Properties predicted by machine learning for materials that may not exist (not simulated directly).

- TiCu2Al on Si(001), with segregated Cl: ML-r²SCAN with HSE06 band edges (remark: this method failed a lab check) Ec − EF at the interface 0.3 eV
- Si(110) covered by PtSn: ML-r²SCAN with HSE06 band edges (remark: this method failed a lab check) Ec − EF at the interface 0.7 eV